These calculated values have been blurred a little, so none is exact

Formula	Symmetry	Case	Functional	Remark	Result
sapphire (Al2O3)	-	N_O-Cu_i complex	approximate HSE06	the host may rearrange around N_O–Cu_i(-2)	ε(0/-2) above the valence band maximum 7.86 eV
h-BN	P63/mmc	1NN complex of N on the B sublattice with a vacancy left by a missing B atom	approximate HSE06	N_B–v_B(+2) may not be converged	transition level above valence band (+2/+1) 1.63 eV
4H-SiC	P63mc	Cl atom occupying a C site paired with a V_C vacancy	approximate HSE06	Cl_C–v_C(+5) may not be converged; Cl_C–v_C(+4) may not be converged	ε(+5/+4) − E_V 0.28 eV
β-Ga2O3	-	first-neighbour pair formed by the V_O defect and Ca substituting for Ga	approximate HSE06	-	+2/+1 level relative to the VBM 0.6 eV